Within ML-r2SCAN, the interface between Mn₃Tl and a-ZrO₂ (remark: a learned potential made the glass; this method failed a lab check) is found to have an effective workfunction Φ_eff of 4.16 eV.
Within ML-r2SCAN, the interface between HfOs and a-SiO₂ (remark: a learned potential made the glass; this method failed a lab check) is found to have an effective workfunction Φ_eff of 3.77 eV.